Note: every value here is a machine-learned estimate of the named method's result; none was calculated or measured. Some random noise has been added.

For reference, the ML-estimated HSE06 pair stabilization energy (energy saved by combining two neutral defects into a neutral complex) for the nearest-neighbour configuration of an extra Cr atom between lattice sites and H on the Te sublattice in zinc-blende ZnTe is 1.9 eV.
If you need the binding energy for the 1NN complex of P on the O sublattice with an extra Co atom between lattice sites in rutile GeO2 (remark: all defects neutral), ML-estimated HSE06 gives about 3.1 eV.
In the case of Cl at an interstitial site at the interface that Si(001) forms with amorphous Hf0.5Zr0.5O1.45N0.36 (remark: an idealized interface; a learned potential made the glass), the interfacial dopant segregation energy from ML-estimated r2SCAN is -3.7 eV.
[ML-estimated HSE06] The defect-pair binding energy for the nearest-neighbour configuration of substitutional Te and the Cr-on-Ge substitution in Ge (remark: all defects neutral) is 2.15 eV.
For interstitial Co paired with the Zr_Si substitutional defect at nearest-neighbour distance in SiGe (F-43m), ML-estimated HSE06 gives the defect binding energy (pair and separate parts all uncharged, positive means bound) as 1.2 eV.
